amorphous Ti40Si38Ba22 oxide by ML-r²SCAN+rVV10 (remark: a learned potential made the glass) => density 3.69 g cm⁻³
Sn<sub>5</sub>MgLa<sub>2</sub>CaPb<sub>3</sub>O<sub>18</sub> (100) (P2<sub>1</sub>/m) by ML-r2SCAN meta-GGA => surface formation energy 0.83 J/m^2